At the ML-r²SCAN level, Al₉ZnFe₅NiPt in Pm3̄m, No. 221 shows an unscreened plasma frequency of 3.19 eV.